Surrogate-model predictions

Within ML-estimated HSE06, As on O's site next to Cl on O's site in wurtzite ZnO (P63mc) (remark: shallow levels aren't counted) is found to have a thermodynamic charge transition level (+2/+1) from the valence band of 0.58 eV.
Within ML-HSE06, the F_O-N_i complex in hafnon (HfSiO4) (remark: shallow levels aren't counted) is found to have a E(+2/+1) − E_VBM of 1.94 eV.
Within surrogate HSE06, the Ni interstitial and the Ca-on-Hf substitution side by side in monoclinic HfO2 (remark: shallow levels aren't counted) is found to have a E(-1/-2) − E_VBM of 3.84 eV.
Al on Sn's site next to Y on Sn's site in rutile SnO2 (P42/mnm) was studied in surrogate HSE06 (remark: shallow levels aren't counted), where its transition level for 0/-1 relative to the VBM equals 1.1 eV.
Within estimated HSE06, the nearest-neighbour configuration of the B_Al substitutional defect and one H atom in an interstitial position in θ-Al2O3 (remark: shallow levels aren't counted) is found to have a +1/-1 level, VBM-referenced of 4.49 eV.
Within ML-HSE06, the As_O-Te_O complex in wurtzite BeO (P63mc) (remark: shallow levels aren't counted) is found to have a transition level above valence band (+4/+3) of 0.13 eV.
Within ML-HSE06, a complex of F on the O site and an extra, interstitial Co atom in beta-Ga2O3 (remark: shallow levels aren't counted) is found to have a +2/0 level relative to the VBM of 4.11 eV.
A complex of Zn at a site normally held by W and substitutional Ta on the W site at nearest-neighbour separation in bulk 2H-WSe2 was studied in ML-estimated HSE06 (remark: shallow levels aren't counted), where its ε(0/-1) − E_V equals 0.2 eV.
Within ML-estimated HSE06, a single Ca atom replacing Al in the first coordination shell of Fe occupying one Al site in wurtzite AlN (remark: shallow levels aren't counted) is found to have a thermodynamic charge transition level (+1/0) from the valence band of 0.46 eV.
The Mg_Hf-V_Hf complex in Hf0.5Zr0.5O2 in hafnia's polar orthorhombic form, with Hf and Zr in alternate (001) planes was studied in surrogate HSE06 (remark: shallow levels aren't counted), where its -4/-6 ionization level above the VBM equals 2.4 eV.
Within ML-HSE06, interstitial C next to an interstitial Li atom in monoclinic ZrO2 (remark: shallow levels aren't counted) is found to have a +2/+1 thermodynamic level (from VBM) of 2.79 eV.
A complex of Ba at a Ga site and Ga substituting for As in zinc-blende GaAs was studied in ML-HSE06 (remark: shallow levels aren't counted), where its transition level for +1/0 relative to the VBM equals 0.38 eV.
The Li interstitial next to an extra H atom between lattice sites in α-quartz SiO2 was studied in surrogate HSE06 (remark: shallow levels aren't counted), where its transition level for +2/0 relative to the VBM equals 3.59 eV.
Within surrogate HSE06, one B atom in place of a host Si atom adjacent to Li substituting for Si in orthorhombic Si2N2O (remark: shallow levels aren't counted) is found to have a transition level above valence band (+1/0) of 0.58 eV.
Within ML-HSE06, Li at a B site paired with a Na atom at an interstitial site in zinc-blende BAs (remark: shallow levels aren't counted) is found to have a transition level above valence band (0/-1) of 0.38 eV.
Within ML-estimated HSE06, the N interstitial immediately neighbouring the F interstitial in 4H-SiC (remark: shallow levels aren't counted) is found to have a 0/-1 level, VBM-referenced of 2.01 eV.
Within ML-predicted HSE06, Mo substituting for B adjacent to As at a site normally held by B in BN (F-43m) (remark: shallow levels aren't counted) is found to have a +1/0 ionization level above the VBM of 3.82 eV.
Within ML-estimated HSE06, Li substituting for Si adjacent to Lu at a site normally held by Zr in zircon (ZrSiO4) (remark: shallow levels aren't counted) is found to have a location of ε(0/-1) above the valence band edge of 1.37 eV.
A single C interstitial directly beside Fe at an interstitial site in rutile GeO2 (P42/mnm) was studied in estimated HSE06 (remark: shallow levels aren't counted), where its +1/0 level, VBM-referenced equals 3.29 eV.
La on Ga's site next to Y on Ga's site in hexagonal GaN was studied in surrogate HSE06 (remark: shallow levels aren't counted), where its location of ε(+1/0) above the valence band edge equals 0.23 eV.